YbPdF4 (I4/mcm, tetragonal); ML-HSE06 hybrid DFT; estimated band gap 0.20 eV
Mo3B4O15 (Pm, monoclinic); ML-G0W0 with spin-orbit coupling; estimated band gap 4.67 eV
Na2ZrO3 (P42/mcm, tetragonal); ML-PBE0; estimated band gap 5.87 eV
CsPbAs (P63mc); ML-HSE06 hybrid DFT; estimated band gap 0.70 eV
Y2H16C14O5 (Fdd2, orthorhombic); ML-HSE06 hybrid DFT; estimated band gap 4.74 eV
Ar2Cs9Ag3Se10 (Pbcn, orthorhombic); ML-HSE06 hybrid DFT; estimated band gap 2.08 eV
RbWO(PO4)Cl (P4/nmm, tetragonal); ML-HSE06 hybrid DFT; estimated band gap 2.42 eV
CsNaLi4As2 (Pmm2, orthorhombic); ML-HSE06 hybrid DFT; estimated band gap 1.19 eV
Al(NO3)2F (P-1); ML-HSE06 hybrid DFT; estimated band gap 5.45 eV
Cs4Ag2VTaS8 (P-1, triclinic); ML-HSE06 hybrid DFT; estimated band gap 2.22 eV
CaCo4B (P6/mmm); ML-HSE06 hybrid DFT; estimated band gap 0.00 eV
MgBi2SiN4 (Pc, monoclinic); ML-HSE06 hybrid DFT; estimated band gap 1.96 eV
NaSn3AsTe5 (Cm); ML-HSE06 hybrid DFT; estimated band gap 0.36 eV
Tl4SnI6 (Pbam, orthorhombic); ML-HSE06 hybrid DFT; estimated band gap 2.45 eV
Zn13Si2P6 (I-43m, cubic); ML-HSE06 hybrid DFT; estimated band gap 0.87 eV
CsGaCl4 (Pnma); ML-HSE06 hybrid DFT; estimated band gap 6.15 eV
Si2TeSe4 (I4/m); ML-HSE06 hybrid DFT; estimated band gap 2.04 eV
Hg3Ti4(NbO4)6 (P-1); ML-HSE06 hybrid DFT; estimated band gap 2.41 eV
Y2Ga2Al (P4/mbm, tetragonal); ML-HSE06 hybrid DFT; estimated band gap 0.00 eV
Ba3NbAs3O (Pnma); ML-HSE06 hybrid DFT; estimated band gap 1.63 eV
SrGa12O19 (P63/mmc); ML-HSE06 hybrid DFT; estimated band gap 4.11 eV
Gd4Mo4SiO20 (I41/a, tetragonal); ML-HSE06 hybrid DFT; estimated band gap 4.56 eV
SrLu2HfS6 (C2/m, monoclinic); ML-HSE06 with spin-orbit coupling; estimated band gap 2.77 eV
CuCd2O3 (C2/c, monoclinic); ML-HSE06 hybrid DFT; estimated band gap 1.85 eV
Rb2BaUSe4 (P2/m); ML-HSE06 hybrid DFT; estimated band gap 2.17 eV
LiZnScO3 (C222, orthorhombic); ML-HSE06 hybrid DFT; estimated band gap 4.76 eV
ONI (R3m, rhombohedral); ML-HSE06+D3; estimated band gap 2.78 eV
C18H8F16I2N4 (P-1, triclinic); ML-HSE06 hybrid DFT; estimated band gap 3.80 eV
K2CuMgCl6 (P42/mcm, tetragonal); ML-HSE06 hybrid DFT; estimated band gap 2.16 eV
KCaBiBr6 (Ibca); ML-G0W0 with spin-orbit coupling; estimated band gap 4.93 eV
In3GaBi4 (P-43m, cubic); ML-HSE06 hybrid DFT; estimated band gap 0.00 eV
Sr5Zn3Mn5Ti3O24 (R3); ML-HSE06 hybrid DFT; estimated band gap 3.16 eV